Values estimated by a neural network for materials that may not exist:

ML-HSE06 + SOC gives the GaP0.3125Sb0.6875/In0.5Al0.5As heterojunction (substrate: GaAs(001)) (remark: this method failed a lab check) a valence band step from In0.5Al0.5As to GaP0.3125Sb0.6875 of 0.87 eV. ML-r2SCAN meta-GGA predicts that a neutral Ni vacancy in La6Ni3Ag (P21/m) (Ni-rich) has a ΔE_f of 0.74 eV. ML-r2SCAN+rVV10 predicts that Hf2N2S(01-11) (P-3m1) on ZrMo2(110) (Fd-3m) (remark: this method failed a lab check) has a work of separation (WoS) of 2.75 J/m^2. ML-r2SCAN meta-GGA gives BaSrRh4O8 (I-4m2) a hole mass of 3.9 m_e.